A fitted model's guesses for possibly hypothetical materials (not calculations):

Formula	Symmetry	Functional	Heat of formation [eV atom⁻¹]
H9C10N5	Fmmm	ML-r2SCAN	0.06
Er4SiSe3	I4/mmm, #139	ML-r²SCAN+rVV10	-1.82
La4Ga2SbP	Amm2, #38	ML-SCAN	-1.13
RuNb2Te4	P1, #1	ML-r²SCAN+rVV10	-0.46